Rough figures, taken from calculations and perturbed at random

Compound	Space group	System	Method	0/-1 ionization level above the VBM [eV]
monoclinic HfO2	P21/c	F_O substitution paired with substitutional Ti on the Hf sublattice	approximate HSE06	5.01